Machine-learning estimates, not calculations

Q: What does estimated r2SCAN+rVV10 give for a Mg (0001)/ThRh3 (111) stack?
A: The interfacial work of separation is 2.7 J/m^2.

Q: What does estimated r2SCAN+rVV10 give for a Ta2GaC (0001)/RuO2 (100) stack?
A: The interfacial work of separation is 5.3 J/m^2.

Task: estimate the estimated r2SCAN+rVV10 result for the Mg (0001)/Ga2O3 (11−20) (corundum type) interface (remark: this method failed a lab check: a work of adhesion's change between two substrates).
Answer: interfacial work of separation 2.3 J/m^2

Task: estimate the estimated r2SCAN+rVV10 result for CuZn(110) on Sc-ended ScB2(11−21) (aluminium diboride structure) (remark: this method has passed no lab check, and failed one on pairs that react).
Answer: interfacial work of separation 2.1 J/m^2

Task: estimate the estimated r2SCAN+rVV10 result for a LaTe (100)/TaN (10-10) [P-6m2] stack.
Answer: interfacial work of separation 1.9 J/m^2

Task: estimate the estimated r2SCAN+rVV10 result for a GaSb (100)/Sr2In2O5 (100) stack.
Answer: interfacial work of separation 3 J/m^2

Task: estimate the estimated r2SCAN+rVV10 result for a HfB2 (11-20)/TiGa3 (001) stack.
Answer: interfacial work of separation 3.9 J/m^2

Task: estimate the estimated r2SCAN+rVV10 result for a PdSi (011)/MnGa (001) stack.
Answer: interfacial work of separation 3.1 J/m^2

Q: What does estimated r2SCAN+rVV10 give for a Sc2O2S (0001)/Ba2ZnN2 (001) stack?
A: The interfacial work of separation is 0.7 J/m^2.

Task: estimate the estimated r2SCAN+rVV10 result for a PrMg (110)/ThTe (110) stack.
Answer: interfacial work of separation 1.7 J/m^2

Q: What does estimated r2SCAN+rVV10 give for Cmcm TiSi2(001) on I41/amd Sn(101)?
A: The interfacial work of separation is 1.5 J/m^2.

Q: What does estimated r2SCAN+rVV10 give for a Sn (110)/BaNiF6 (11-20) stack (remark: this method failed a lab check: work of separation)?
A: The interfacial work of separation is 1.6 J/m^2.

Task: estimate the estimated r2SCAN+rVV10 result for a LaCd (110)/CoSi2 (110) stack.
Answer: interfacial work of separation 3.2 J/m^2

Q: What does estimated r2SCAN+rVV10 give for P21/m In6S7(101) on R-3m MgAl2Se4(0001)?
A: The interfacial work of separation is 0.2 J/m^2.

Task: estimate the estimated r2SCAN+rVV10 result for a DyH2 (111)/CoGa3 (100) stack.
Answer: interfacial work of separation 1.8 J/m^2

Q: What does estimated r2SCAN+rVV10 give for Fm-3m HfN(100) on Cmcm ZrSi2(021)?
A: The interfacial work of separation is 2.2 J/m^2.